Within ML-r2SCAN, BeCu on a SiGe(110) substrate is found to have an interface energy of 1.18 J/m².